Crystal; Symmetry; Method; Energy of the lowest-lying plasmon [eV]
Y₃Te₂Se₂; C2/m, No. 12; ML-r²SCAN+rVV10; 1
Pd₉La₂Ca; R3̄m, No. 166; ML-r²SCAN; 9
Cd2Ti4PN; P-3m1; ML-r²SCAN; 14
Ti₈CO₃; C2/m, No. 12; ML-r²SCAN; 15
V₅La₂Ba₃Si₅; Cm, No. 8; ML-r²SCAN; 12
Sn₂WLa₅; P6̄m2, No. 187; ML-r²SCAN; 12
TaSbC2; P-1; ML-r²SCAN+rVV10; 20
Rh₄SiBi₅; C2/m, No. 12; ML-r²SCAN; 16
In₂Au₂SrBa; P3̄m1, No. 164; ML-r²SCAN; 7
Pt₁₆IrNi₉TiTa; R3̄m, No. 166; ML-r²SCAN; 23
Sc20Co5Ir6Pt4; P4/mmm; ML-r²SCAN; 13
Ir₂Sn₃Fe₂Ta₂; P1, No. 1; ML-r²SCAN; 19
Al₅Zr₂; P4/mbm, No. 127; ML-r²SCAN; 16
Ga₃In₆Al₄Zr₆Ba₉; P4/m, No. 83; ML-r²SCAN; 11
RuCuTiP; F4̄3m, No. 216; ML-r²SCAN; 19
Cu₅FeSi₂Te₆Se₄; Cm, No. 8; ML-r²SCAN; 17
SnTe₂Bi₆; C2/m, No. 12; ML-r²SCAN+rVV10; 14
InY₂N₂; P4/mbm, No. 127; ML-r²SCAN; 12
CeGeSi2; Cmcm; ML-r²SCAN; 16
Rh₇Pd; P4/mmm, No. 123; ML-r²SCAN; 8
PtRuZr₆; I4/mmm, No. 139; ML-r²SCAN; 15
In₆Ca₅Cs; Cmmm, No. 65; ML-r²SCAN; 10
W₃Ag₂Ni₅Mg₁₆; C2/m, No. 12; ML-r²SCAN; 13
In₃Ag₁₂Si; P4/mmm, No. 123; ML-r²SCAN; 9
Ag₃IrRh₂Pr₃; P6̄2m, No. 189; ML-r²SCAN; 11
YHfGa6; P4/mmm; ML-r²SCAN; 15
Al₄Zn₂La₃; C2/m, No. 12; ML-r²SCAN; 13
Sr4Zn4Ga2Ag13Au10; I4/mmm; ML-r²SCAN; 9
LuMg2; Fd-3m; ML-r²SCAN; 11
TlHgPt; P6̄2m, No. 189; ML-r²SCAN; 11
Zn₂Mg₃; Fdd2, No. 43; ML-r²SCAN; 12
Pd7Sn; Fm-3m; ML-r²SCAN; 20